Estimates for ideal, clean interfaces

| Compound | Method | Remark | W_sep [J m⁻²] |
|---|---|---|---|
| Au(111) on a NaTaO₃(001) (orthorhombic perovskite structure) substrate | surrogate r2SCAN+rVV10 | this method failed a lab check: a work of adhesion's change between two substrates | 0.56 |
| I4mm BaSrTi2O6(100) [perovskite (110)] on R-3m NaLuS2(10-14) | surrogate r2SCAN+rVV10 | - | 0.83 |